rhombohedral La2Rh7 [R-3m, #166] was studied in ML-r2SCAN, where its universal anisotropy index equals 0.4.

Within ML-r2SCAN, monoclinic Cs3Cu5O4 [C2/m, #12] is found to have a distance to the next valence band of 0.01 eV.

Within ML-r2SCAN, LaMg2Ni [R3m] is found to have a net magnetic moment of 0.00 μB/atom.

Within ML-r2SCAN+U and HSE06, monoclinic Mg16Ti7SnO32 [C2, #5] is found to have a total infrared intensity of 31889 km/mol.

monoclinic Mn4GaSi3 [Cm, #8] was studied in ML-r2SCAN, where its bulk over shear modulus equals 1.4.

Within ML-r2SCAN, tetragonal Ti3AuMg2 [P4/mmm, #123] is found to have a states at Fermi level of 0.57 per eV per atom.

Fe_Sr in monoclinic SrSeO3 [P2_1/m, #11] (at the defect's most favorable μ limit) was studied in ML-r2SCAN with HSE06 band edges (remark: further charges may be stable), where its formation energy with Fermi level at valence band top (charge 0) equals 1.8 eV.

monoclinic Ca2Pd5Si4 [C2/m, #12] was studied in ML-r2SCAN, where its interband ε2 (2 eV) equals 13.

orthorhombic FrRbSbF5 [Cmcm, #63] was studied in ML-r2SCAN + SOC, where its r2SCAN gap with the coupling equals 5.2 eV.

Within ML-r2SCAN, tetragonal Mo3SClF23 [I4mm, #107] is found to have a highest longitudinal phonon frequency at gamma of 959 cm-1.

trigonal Ba3CaBr2Cl6 [P-3, #147] was studied in ML-r2SCAN+rVV10 shifted to the HSE06 gap, where its refractive index at 589 nm (along c) equals 1.8.

Within ML-r2SCAN+rVV10, Ti5Ir4Zn [P4/mmm] is found to have a largest atomic moment of 0.4 μB.